Estimated by a model fitted to DFT

{"compound": "monoclinic ZrO2", "space_group": "P21/c", "system": "Al_Zr-Mn_i pair", "method": "surrogate HSE06", "remark": "shallow levels aren't counted", "+1/0 level relative to the VBM [eV]": 3.02}